Estimates, from a fitted model

Columns: ML-estimated total thermal conductivity [W/m·K]; ML-estimated Debye temperature [K]; ML-estimated bulk modulus [gigapascals]; ML-estimated coefficient of linear thermal expansion [ppm/°C]
CsAl2CuAsSe6 0.62 189 23.2 15.9
Sr$_{3}$Te$_{2}$O$_{7}$ 1.56 280 46.6 14.7
CeOSbS$_{2}$ 0.91 256 68 14.5
Gd$_{2}$NiS$_{4}$ (Cmce, No. 64) 1.51 285 77 13.6
NaTaS$_{3}$ 1.13 240 43.3 19.7
KLiTiO$_{3}$ (C2/c, No. 15) 2.31 462 65 17.5
TlLi$_{5}$Te$_{3}$ 1.14 194 23.9 26.4
Si$_{0.25}$Sn$_{0.75}$O$_{2}$ 26.3 593 216 4.7